Crystal; Symmetry; Theory; Static relative permittivity
Mg2Al2Te5; #164; ML-r²SCAN and r²SCAN+rVV10; 12
ZnIn2Se4; #227; ML-r2SCAN meta-GGA; 15